GaN(0001) contacted by RhPb
functional: ML-r2SCAN
interfacial energy: 1.5 J/m^2

CsAgIn2Te4 (C2/c)
functional: ML-r2SCAN
Tr(κL)/3 of the isotopically pure material at 300 K (BTE, r2SCAN functional): 0.32 W m⁻¹ K⁻¹

glassy Si₃₂.₅Lu₁O₆₆.₅
functional: ML-r2SCAN
remark: a learned potential made the glass
DC dielectric constant: 4.0

Be₆In₃As₂P₃N₁₄ (P-6m2)
functional: ML-r2SCAN
average electron effective mass: 0.5 m₀